{"formula": "lanarkite-type dilead molybdate", "case": "neutral vacant oxygen site", "xc": "ML-r²SCAN+rVV10", "change of the net moment by a vacancy [μB]": 0.00}
{"formula": "Ti4AlN3", "sg": "C2/m", "case": "neutral N vacancy", "xc": "ML-DFT-r2SCAN", "change of the net moment by a vacancy [μB]": 0.00}
{"formula": "BiSbTe2", "sg": "R-3m", "case": "neutral vacant antimony site", "xc": "ML-r²SCAN+rVV10", "change of the net moment by a vacancy [μB]": 0.00}
{"formula": "Na6Sn2Te7", "sg": "P3", "case": "neutral vacant tellurium site", "xc": "ML-r²SCAN+rVV10", "change of the net moment by a vacancy [μB]": 0.00}
{"formula": "La3Ni2Si2N3", "sg": "I4/mmm", "case": "neutral vacant nitrogen site", "xc": "ML-DFT-r2SCAN", "change of the net moment by a vacancy [μB]": 0.01}
{"formula": "Sr3SnN3", "sg": "R-3", "case": "neutral vacant nitrogen site", "xc": "ML-DFT-r2SCAN", "change of the net moment by a vacancy [μB]": 0.82}
{"formula": "LiCd2GaSe4", "sg": "Pmn21", "case": "neutral vacant lithium site", "xc": "ML-r²SCAN+rVV10", "change of the net moment by a vacancy [μB]": 0.33}
{"formula": "CoGe", "sg": "Pnma", "case": "neutral Ge vacancy", "xc": "ML-DFT-r2SCAN", "change of the net moment by a vacancy [μB]": 0.07}
{"formula": "ErAlS3", "sg": "Ama2", "case": "neutral S vacancy", "xc": "ML-HSE06+D3", "remark": "4f moments left out", "change of the net moment by a vacancy [μB]": 0.00}
{"formula": "Fe3CuC", "sg": "Imma", "case": "neutral vacant carbon site", "xc": "ML-DFT-r2SCAN", "change of the net moment by a vacancy [μB]": 1.00}
{"formula": "TiRhSi", "sg": "Pnma", "case": "neutral vacant titanium site", "xc": "ML-DFT-r2SCAN", "change of the net moment by a vacancy [μB]": 0.00}
{"formula": "Ti6Cu17Ge4Si3", "sg": "I4mm", "case": "neutral vacant copper site", "xc": "ML-DFT-PBEsol", "change of the net moment by a vacancy [μB]": 0.00}
{"formula": "Rb2Bi8Se13", "sg": "C2/m", "case": "neutral Se vacancy", "xc": "ML-DFT-r2SCAN", "change of the net moment by a vacancy [μB]": 0.00}
{"formula": "Sc5Zr3Co8", "sg": "R-3m", "case": "neutral vacant cobalt site", "xc": "ML-DFT-r2SCAN", "change of the net moment by a vacancy [μB]": -0.89}
{"formula": "Ac3ScO6", "sg": "Ia-3", "case": "neutral O vacancy", "xc": "ML-DFT-HSE06", "change of the net moment by a vacancy [μB]": 0.01}
{"formula": "CaMnSiO5", "sg": "C2/c", "case": "neutral vacant oxygen site", "xc": "ML-PBE0", "change of the net moment by a vacancy [μB]": 0.00}
{"formula": "Mg2HfN2", "sg": "P-3m1", "case": "neutral vacant magnesium site", "xc": "ML-r²SCAN+rVV10", "change of the net moment by a vacancy [μB]": 0.00}
{"formula": "Ta3AlN4", "sg": "R-3m", "case": "neutral N vacancy", "xc": "ML-DFT-r2SCAN", "change of the net moment by a vacancy [μB]": 0.00}
{"formula": "Nd3GdAl4O12", "sg": "Pm", "case": "neutral vacant oxygen site", "xc": "ML-DFT-r2SCAN", "remark": "4f moments left out", "change of the net moment by a vacancy [μB]": 0.00}
{"formula": "La8Co21Ni3S32", "sg": "Pm-3n", "case": "neutral vacant sulfur site", "xc": "ML-DFT-r2SCAN", "change of the net moment by a vacancy [μB]": 0.06}
{"formula": "Hf3SiC4", "sg": "R3m", "case": "neutral C vacancy", "xc": "ML-DFT-r2SCAN", "change of the net moment by a vacancy [μB]": 0.00}
{"formula": "HgGa2O4", "sg": "Fd-3m", "case": "neutral vacant oxygen site", "xc": "ML-r²SCAN+U", "change of the net moment by a vacancy [μB]": 0.00}
{"formula": "La5Fe2O12", "sg": "C2/m", "case": "neutral vacant oxygen site", "xc": "ML-DFT-r2SCAN", "change of the net moment by a vacancy [μB]": 1.85}
{"formula": "Hf3GeO8", "sg": "C222", "case": "neutral vacant oxygen site", "xc": "ML-DFT-HSE06", "change of the net moment by a vacancy [μB]": 0.00}